Learned estimates of DFT results for materials that may not exist.

At the ML-r2SCAN+rVV10 level, a Fm-3m CdF2(110)/Pnma Ca2GeO4(010) stack (remark: this method failed a lab check) shows a work of separation of 1.57 J/m².
According to ML-RPBE, a Ba3O9Sb2Sr(01-12) slab (space group P-3m1) has an adsorption energy of H by RPBE of -0.66 eV.
According to ML-HSE, B8H12Sr4Se (space group P-1) has a predicted band gap of 4.38 eV.
At the ML-r2SCAN+rVV10 level, a Fm-3m YN(100)/P21/c TaON(100) stack (remark: this method failed a lab check) shows a work of separation of 0.99 J/m².
According to ML-r²SCAN, Zn2(CO3)(OH)2 (space group P21/c) has a hole mass of 4.0 m_e.
At the ML-HSE06+D3 level, Ge2Se (space group Cmcm) shows a predicted band gap of 0.08 eV.
According to ML-r2SCAN+rVV10, Ag2SnTe3 (space group Imm2) (remark: without LO-TO splitting) has a highest zone-center phonon of 184 cm⁻¹.
According to ML-r²SCAN, B4Ca4PtRh3Sn8 (space group P3m1) has a predicted band gap of 0.00 eV.
According to ML-GGA-PBEsol, Al2BTa6 (space group Fm-3m) has a shear modulus of 59 GPa.
According to ML-r2SCAN+rVV10, amorphous B38C36N26 at 1.921 g/cm³ (remark: a learned potential made the glass) has a formation energy of -0.21 eV/atom.
According to ML-r²SCAN, O6PdTeZn (space group P-31c) has a static dielectric constant of 12.8.
At the ML-HSE level, ILiO6Sn (space group P6322) shows a predicted band gap of 3.47 eV.